Machine-learning estimates, not calculations

1. Im-3m W(100) on Fm-3m Ac(110): ML-r2SCAN+rVV10 interface separation energy 2.8 J m⁻²